Estimates for ideal, clean interfaces

We ran ML-estimated r²SCAN+rVV10 on WC-type ZrTe (112̄0) deposited on orthorhombic Cu₂GeTe₃ (010) and found that its separation work is 1 J m⁻².
We ran ML-estimated r²SCAN+rVV10 on Pm-3m TiTc(100) on Pbam Ti9Se2(010) and found that its separation work is 4.1 J m⁻².
We ran ML-estimated r²SCAN+rVV10 on rhombohedral Ba₂BiSbO₆ (101̄4) deposited on cubic CaO (100) and found that its separation work is 0.8 J m⁻².
We ran ML-estimated r²SCAN+rVV10 on Pnma Co2Si(100) on Pm-3m YZn(110) and found that its separation work is 4.2 J m⁻².
When orthorhombic W₂C (010) deposited on cubic ZrN (100) is calculated with ML-estimated r²SCAN+rVV10, the separation work is 3.2 J m⁻².
When cubic ScAs (100) deposited on rhombohedral Ti₅Al₂C₃ (0001) is calculated with ML-estimated r²SCAN+rVV10, the separation work is 3.2 J m⁻².
We ran ML-estimated r²SCAN+rVV10 on R-3c AlF3(01-12) on P4/mmm K2PtCl4(001) and found that its separation work is 0.2 J m⁻².
We ran ML-estimated r²SCAN+rVV10 on Cmcm TaB(010) on P42/mnm MnF2(110) (remark: this method failed a lab check: work of separation) and found that its separation work is 2.2 J m⁻².